A fitted model's guesses for possibly hypothetical materials.

Calculations on Mg3Ge6Sb2As3P (space group Cc) with ML-r²SCAN yield a modulus of elasticity in shear of 31.0 GPa.